ML-r2SCAN+rVV10 gives Zr2Nb [R-3] a shear modulus of 23.0 GPa.